Surrogate-model predictions

crystal  functional  remark  work of separation [J/m²]
P63/mmc Sr(0001) on Fm-3m Cs2SnCl6(111)  ML-predicted r2SCAN+rVV10  this method failed a lab check: work of separation  2.2
Pd (111)/CoSi (110) (FeSi type) interface  ML-predicted r2SCAN+rVV10  this method has passed no lab check, and failed one on pairs that react  3.9